Ba2LaAg5S6 in C2/m by ML-r2SCANh => E_f -1.30 eV atom⁻¹
amorphous SiO2/HfO2 with an oxide layer of 75% Ce and 25% Zr by ML-r²SCAN (remark: a learned potential made the glass; this method failed a lab check; the HfO2 is largely crystalline) => V_t shift -0.440 V
LuBr2F in C2/m by ML-r2SCAN+rVV10 => electron effective mass m* 0.92 m_e
V2O5 in C2/c, (100) surface, from the bulk band edges by ML-HSE => ionization potential (IP) 9.14 eV
amorphous Ge0.53W0.31Ga0.16O2.23 by ML-r²SCAN (remark: a learned potential made the glass) => static relative permittivity 7.07
Sr3Si2O7 in P21/c by ML-r2SCAN+rVV10 => Tr(κ_L)/3 of the isotopically pure material at 300 K (BTE, r2SCAN functional) 1.56 W/m-K
crystalline CaN gate electrode on HfSiO4, with 7 O/nm² at the interface by ML-r²SCAN (remark: a learned potential made the glass) => unrelaxed work of adhesion 2.32 J/m²
KPrCd2S4 in P-3m1 by ML-r2SCANh => static k value 10.9
LuSi on GaP(001) by ML-r²SCAN => interfacial energy -0.26 J/m²
ordered Cd0.5Mg0.5Te0.25Se0.75 in C2 by ML-r2SCAN+rVV10 => E_f -1.00 eV atom⁻¹
FeSb5Ge3 in P63/mcm, (10-10) surface by ML-r²SCAN => surface formation energy 0.38 J/m²
K2LiVO4 in P21/c by ML-r²SCAN (remark: without LO-TO splitting) => highest-frequency Γ mode without LO–TO splitting 915 1/cm
Y2Mn3Fe2Ge5 in C2/m by ML-r²SCAN => E_f -0.46 eV atom⁻¹
MoPd3 in P63/mmc, (10-11) surface by ML-r²SCAN => E_vac − E_F 4.79 eV
GaAs–Al0.9375Ga0.0625As0.3125P0.6875 heterointerface, (110) orientation, at the in-plane lattice constant of GaAs by ML-HSE06 + SOC (remark: this method failed a lab check) => valence-band offset (GaAs minus Al0.9375Ga0.0625As0.3125P0.6875) 0.76 eV
Zr6FeAl2 on GaAs(001) by ML-r2SCAN with HSE06 band edges (remark: this method failed a lab check) => Φ_Bn 0.45 eV
GaP0.3125Sb0.6875/AlAs0.5P0.4375Sb0.0625 on Si0.25Ge0.75(001) by ML-HSE06 + SOC (remark: this method failed a lab check) => valence-band offset (GaP0.3125Sb0.6875 minus AlAs0.5P0.4375Sb0.0625) 1.35 eV
BeTe(001) contacted by V3Ge by ML-r²SCAN => interfacial energy 1.30 J/m²
CaCo7Si3 in I4/mmm by ML-r²SCAN => K_0 146 GPa
amorphous zinc silicon lanthanum oxynitride (Si/(Zn+Si+La) = 0.42, La/(Zn+Si+La) = 0.16, N/(N+O) = 0.34) by ML-r²SCAN (remark: a learned potential made the glass) => estimated electronic gap counting tail states 2.75 eV
Ca2SnS4 in P-4, (001) surface by ML-r2SCAN+rVV10 => ionization potential (IP) 5.92 eV
(CO2)(O12) in R-3m by ML-r2SCAN+rVV10 => E_f -0.15 eV atom⁻¹
I41md TaAs(101) on R-3m Sb(0001) by ML-r2SCAN+rVV10 (remark: this method failed a lab check) => work of separation 1.13 J/m²
Ca3HoIn9Pt7 in P-3, (0001) surface by ML-RPBE => DFT-RPBE adsorption energy E_ads of H -0.22 eV